Estimated by a model fitted to DFT

Calculations on a germanium substitutional on zirconium adjacent to a scandium substitutional on zirconium (GeZr–ScZr) in monoclinic ordered Hf0.5Zr0.5O2 (#7) (ordered alloy phase) with estimated hybrid DFT (HSE06) yield a binding energy (positive if they attract) (between neutral defects) of 0.33 eV.
Calculations on a hafnium substitutional on silicon adjacent to a phosphorus substitutional on oxygen (HfSi–PO) in quartz (silicon dioxide) (#154) with ML-predicted hybrid DFT (HSE06) (remark: shallow levels aren't counted) yield a transition level above valence band (0/-1) of 4.04 eV.
With surrogate hybrid DFT (HSE06), we obtain for an iron substitutional on aluminum adjacent to an antimony substitutional on aluminum (FeAl–SbAl) in wurtzite aluminium nitride (remark: shallow levels aren't counted) a transition level above valence band (0/-1) of 4.08 eV.
Calculations on fluorine at an interstitial site adjacent to lithium at an interstitial site (F_i–Li_i) in α-gallium(III) nitride with ML-estimated hybrid DFT (HSE06) yield a binding energy (positive if they attract) (F_i(+1) + Li_i(+1) → F_i–Li_i(+2)) of 0.01 eV.
Calculations on migration of the Ag_Ta–V_Ta pair in rock-salt tantalum monocarbide (#225) with ML-DFT (r2SCAN) yield a migration barrier of 4.28 eV.
With ML-predicted hybrid DFT (HSE06), we obtain for a fluorine substitutional on oxygen adjacent to a zinc substitutional on aluminum (FO–ZnAl) in theta-aluminium oxide a binding energy (positive if they attract) (F_O(+1) + Zn_Al(0) → F_O–Zn_Al(+1)) of 0.44 eV.
Calculations on a phosphorus substitutional on oxygen adjacent to a gallium self-interstitial (P_O–Ga_i) in beta-gallia (#12) with ML-predicted hybrid DFT (HSE06) yield a binding energy (positive if they attract) (between neutral defects) of 2.71 eV.
With estimated hybrid DFT (HSE06), we obtain for a manganese substitutional on hafnium adjacent to an yttrium substitutional on hafnium (MnHf–YHf) in orthorhombic hafnium dioxide (#29) (remark: shallow levels aren't counted) a transition level above valence band (+1/0) of 0.85 eV.
Calculations on an indium substitutional on carbon adjacent to fluorine at an interstitial site (In_C–F_i) in 4H-carborundum with ML-estimated hybrid DFT (HSE06) yield a binding energy (positive if they attract) (Fermi level at mid-gap) of 0.89 eV.
Calculations on a beryllium substitutional on indium adjacent to a beryllium substitutional on indium (BeIn–BeIn) in bixbyite indium sesquioxide (#206) with ML-hybrid DFT (HSE06) yield a binding energy (positive if they attract) (Fermi level at the conduction band's bottom) of -0.27 eV.
Calculations on a fluorine substitutional on oxygen adjacent to a gallium substitutional on oxygen (FO–GaO) in hexagonal lanthanum(III) oxide (#164) with ML-estimated hybrid DFT (HSE06) yield a binding energy (positive if they attract) (F_O(+1) + Ga_O(+5) → F_O–Ga_O(+6)) of -0.46 eV.
Calculations on a gallium substitutional on zinc adjacent to beryllium at an interstitial site (Ga_Zn–Be_i) in wurtzite zinc(II) oxide (#186) with estimated hybrid DFT (HSE06) (remark: shallow levels aren't counted) yield a transition level below conduction band (+3/+1) of 0.18 eV.
Calculations on argon diffusing interstitially in rhombohedral yttrium oxide fluoride (#166) (q = 0) with estimated DFT (r2SCAN) yield a migration barrier of 1.27 eV.
Calculations on Ca on Cd's site next to interstitial H in zinc-blende CdTe (F-43m) with ML-estimated hybrid DFT (HSE06) yield a binding energy (positive if they attract) (Ca_Cd(0) + H_i(+1) → Ca_Cd–H_i(+1)) of 0.21 eV.
Calculations on migration of the Zr_Rh–V_Rh pair in fcc metallic rhodium (#225) with estimated DFT (r2SCAN) yield a migration barrier of 1.87 eV.
Calculations on F on O's site next to In on Ge's site in alpha-quartz GeO2 (P3121) with ML-hybrid DFT (HSE06) yield a binding energy (positive if they attract) (F_O(-1) + In_Ge(-1) → F_O–In_Ge(-2)) of -0.05 eV.
Calculations on an iodine substitutional on oxygen adjacent to a phosphorus substitutional on silicon (IO–PSi) in hafnon (hafnium orthosilicate) with ML-estimated hybrid DFT (HSE06) (remark: shallow levels aren't counted) yield a transition level below conduction band (0/-2) of 1.36 eV.
Calculations on tungsten diffusing interstitially in monoclinic zirconium oxide (#14) (q = 0) with estimated DFT (r2SCAN) yield a migration barrier of 2.79 eV.
Calculations on Au on Si's site next to F on Si's site in diamond cubic Si (Fd-3m) with surrogate hybrid DFT (HSE06) yield a binding energy (positive if they attract) (Au_Si(-1) + F_Si(+1) → Au_Si–F_Si(0)) of 2.33 eV.
Calculations on cobalt at an interstitial site adjacent to fluorine at an interstitial site (Co_i–F_i) in α-stannous oxide (#129) with estimated hybrid DFT (HSE06) yield a binding energy (positive if they attract) (between neutral defects) of 1.02 eV.
Calculations on a potassium substitutional on tungsten adjacent to fluorine at an interstitial site (K_W–F_i) in 2H-tungsten(IV) selenide with ML-predicted hybrid DFT (HSE06) (remark: shallow levels aren't counted) yield a transition level below conduction band (-2/-3) of 0.12 eV.
Calculations on a gallium substitutional on boron adjacent to an oxygen substitutional on nitrogen (GaB–ON) in zinc-blende boron nitride with ML-predicted hybrid DFT (HSE06) yield a binding energy (positive if they attract) (Ga_B(0) + O_N(+1) → Ga_B–O_N(+1)) of 0.48 eV.
With ML-estimated hybrid DFT (HSE06), we obtain for a germanium substitutional on calcium adjacent to a vacancy on the calcium sublattice (GeCa–VCa) in fluorite calcium difluoride (remark: shallow levels aren't counted) a transition level above valence band (+1/0) of 1.23 eV.
With surrogate hybrid DFT (HSE06), we obtain for substitutional boron adjacent to fluorine at an interstitial site (B_C–F_i) in cubic carbon (#227) (remark: shallow levels aren't counted) a transition level above valence band (-1/-2) of 1.68 eV.
With ML-predicted hybrid DFT (HSE06), we obtain for a carbon substitutional on nitrogen adjacent to a cadmium substitutional on silicon (CN–CdSi) in β-trisilicon tetranitride a binding energy (positive if they attract) (C_N(+1) + Cd_Si(0) → C_N–Cd_Si(+1)) of 2.1 eV.
Calculations on Nb migration by the vacancy mechanism in Ge (Fd-3m) (diamond-cubic, on Ge's site, paired with a vacancy of Ge, charge -1) with ML-DFT (r2SCAN) yield a migration barrier of 1.72 eV.
With ML-estimated hybrid DFT (HSE06), we obtain for an arsenic substitutional on oxygen adjacent to copper at an interstitial site (As_O–Cu_i) in periclase (magnesia) (remark: shallow levels aren't counted) a transition level above valence band (+2/+1) of 2.29 eV.
With surrogate DFT (r2SCAN), we obtain for zirconium diffusing interstitially in rutile stannic oxide (#136) (q = +2) a migration barrier of 1.43 eV.
With ML-DFT (r2SCAN), we obtain for I migration by the vacancy mechanism in Y3Al5O12 (Ia-3d) (garnet, on O's site, paired with a vacancy of O, charge +1) a migration barrier of 3.87 eV.
With estimated hybrid DFT (HSE06), we obtain for C on O's site next to Re on Si's site in Si2N2O (Cmc21) a binding energy (positive if they attract) (C_O(-1) + Re_Si(+1) → C_O–Re_Si(0)) of 2.49 eV.
Calculations on a beryllium substitutional on zinc adjacent to a nitrogen substitutional on selenium (BeZn–NSe) in zinc-blende ZnSe with ML-predicted hybrid DFT (HSE06) yield a binding energy (positive if they attract) (Be_Zn(0) + N_Se(-1) → Be_Zn–N_Se(-1)) of 0.02 eV.
With estimated hybrid DFT (HSE06), we obtain for an aluminum substitutional on zinc adjacent to a gallium substitutional on zinc (AlZn–GaZn) in sphalerite zinc telluride a binding energy (positive if they attract) (Fermi level at the valence band's top) of -0.18 eV.